Estimates, from a fitted model

Columns: ML-estimated linear thermal expansion coefficient [ppm/K]; ML-estimated formation enthalpy per atom [eV/atom]; ML-estimated melting point [K]
KSiPO5 | 13.9 -2.8 1300
Mg₀.₁₃Cd₀.₈₇ | 29.4 -0.03 600
Li₂La₂Te₃P₂O₁₅ | 13.6 -2.4 1300
Cs₃Li(MoO₄)₂ | 30.2 -2.3 1100
MgCoGeO₄ | 9.0 -2.2 1900
BaAs2O6 | 9.0 -2.0 1400
Hf₂CO | 7.6 -2.0 3200
Ho₂Te₃ | 12.2 -1.6 1800
S₂O | 26.9 -0.54 330
Mg₂FeF₆ | 11.7 -3.4 1400
La0.59Pb0.41MnO3 | 11.4 -2.4 1700
Ca₂RhGaO₅ | 10.9 -2.4 1900
Ca5V3HAu6O21 | 11.8 -1.8 1200
SnW2O8 | -6.0 -2.1 1500
Sb₄Si₃O₁₂ | 8.9 -2.3 1300
Te₀.₉₂Se₀.₀₈ | 26.3 -0.02 670
ZrZn₃S₄O₁₃ | 13.3 -1.8 1000
Ia-3d Sr3Mn2Ge3O12 | 7.8 -2.5 1700
Fe₀.₂Co₀.₈Ag₀.₉₈O₂ | 7.3 -1.0 1500
Ba₂DyTaO₆ | 7.0 -3.5 2900
Os₂Si | 7.8 -0.19 2300
Sr₀.₉₁Ca₀.₀₉CO₃ | 22.9 -2.6 1300
cubic CaPb₃Ti₃.₃Fe₀.₇O₁₂ (#204) | 8.1 -2.6 1400
Fe₀.₉Co₀.₁Si₂.₃₃ | 9.4 -0.31 1500